Machine-learning estimates, not calculations

When the complex formed by a substitutional Ag dopant and vanadium in an interstitial position in silicon (Si) is calculated with estimated HSE, the association energy for Ag_Si× + vanadiumᵢ•• → (Ag_Si–vanadiumᵢ)•• (positive means attraction) is 1.06 eV.
We ran estimated HSE on the complex formed by a substitutional B dopant and a substitutional Si dopant in diamond (carbon) (remark: shallow levels aren't counted) and found that its donor ionization energy (+/0) is 5.01 eV.